At the ML-r2SCAN+rVV10 with HSE06 band edges level, Al-ended LiAlO2(101) with a Pd(001) overlayer shows an electron barrier of 3.7 eV.
At the ML-PBEsol level, the (21-30) facet of La2Zn (space group P63/mmc) shows a work function of 3.0 eV.